A fitted model's guesses for real and hypothetical materials:

Crystal	Theory	Remark	CBO (InAs0.8125Sb0.1875 relative to InP0.5625Sb0.4375) [eV]
junction between InP1−xSbx (x = 0.4375) and InAs1−xSbx (x = 0.1875) on InAs(110)	ML-HSE06 + spin-orbit coupling	this method failed a lab check	-0.4